Estimates, from a fitted model

For each compound: ML-estimated energy gap [electron-volts]; ML-estimated nanoindentation hardness [GPa]; ML-estimated mean atomic volume [Å³]; ML-estimated melting temperature [kelvins]; ML-estimated Debye temperature [K]
CaLa2SnO6, 4.4, 6.7, 14.29, 2342, 430
Ga0.16In1.84S3, 2.3, 2.6, 23.1, 1266, 250
Mn2O5S, 5.4, 3.3, 12.48, 1341, 420
Bi2S2.82Se0.18, 1.1, 1.2, 25.2, 1002, 190
Rb0.4Ag0.6Na2P (space group Pmmn), 1.3, 1.8, 25.4, 908, 250
FePb2C6O6, 3.2, 2.7, 15.83, 946, 250
BaCu(GaS2)3, 2.9, 4.1, 22.2, 1389, 290
Ta2Zn2.75Ni0.25O8 (space group C2/c), 4.0, 7.9, 11.83, 1752, 390
CsFe7S11, 0.67, 2.5, 19.95, 1171, 280
Cu1.92O0.96N0.1104Br0.0096 (space group Pn-3m), 2.4, 2.2, 13.09, 1348, 190
LiP2SbS6, 2.4, 1.5, 22.5, 769, 220
Sb0.3Bi0.7SeI, 1.4, 0.75, 31.9, 785, 130
Gd4Zr(SeO)4, 1.3, 4.6, 19.44, 2025, 290
InPS, 1.5, 2.8, 20.9, 1079, 260
Na2Sr0.96Ba0.04GeS4, 3.8, 2.0, 23.2, 1300, 280
Cs2SeI6, 1.3, 0.66, 42.6, 714, 100
Ca2LaH7Pd, 1.4, 3.6, 12.23, 1208, 390
Fe2SO, 1.3, 3.1, 13.39, 1455, 330
Cu1.9Ni0.1O, 2.4, 2.3, 12.68, 1471, 190
Si2.99Ge0.01Fe2, 0.51, 11, 12.13, 1543, 700
Sr2.8Ba0.2Bi1.06N0.97O0.05, 0.9, 2.8, 28.8, 1601, 240
Na4Hg(SiS3)2, 3.0, 1.7, 22.7, 916, 240
Ba2Fe2Sb2O7, 1.8, 3.3, 16.98, 1356, 280
Hf2Lu2O7, 5.0, 14, 12.70, 2651, 440